A fitted model's guesses for known or invented materials

Within ML-r2SCAN+rVV10, AgZnInSe3 (No. 8) (absolute temperature 300 K) is found to have a frequency at which the normalised accumulated lattice thermal conductivity reaches 50% of 30.2 cm-1.

Within ML-r2SCAN+rVV10, Ir(111) on Ti-ended Ti3SiC2(0001) (312 MAX structure) (remark: this method failed a lab check) is found to have a work of adhesion (capped at twice the metal surface energy) of 6.1 J/m2.

Within ML-r2SCAN, UIr3Rh4 (No. 176) is found to have a predicted E_gap with SO coupling of 0.00 eV.

Within ML-r2SCAN, CaSeO3 (No. 15) is found to have a sub-gap reflectivity R of 0.075.

PdAuIn4 (No. 123) was studied in ML-r2SCAN, where its smallest principal plasma frequency equals 7.27 eV.

Nb4N2SbP (P-6m2) was studied in ML-r2SCAN, where its ε2 at 0.5 eV excluding the intraband (Drude) term equals 55.

Within ML-r2SCAN, Gd2IrS5 (No. 4) is found to have a max. atomic moment of 7.2 μ_B.

Within ML-r2SCAN+rVV10 shifted to the HSE06 gap, MgInAlCl6 (P-31c) is found to have a refractive index at 589 nm for light polarized along c of 1.83.